Machine-learning estimates, not calculations

* Pm-3m MgAg(100) on P42/mnm IrO2(110): ML-estimated r²SCAN+rVV10 work of separation 4.11 J/m²
* orthorhombic ScSi(010)/monoclinic Cu$_2$SnS$_3$(010) interface: ML-estimated r²SCAN+rVV10 (remark: this method failed a lab check: work of separation) work of separation 2.05 J/m²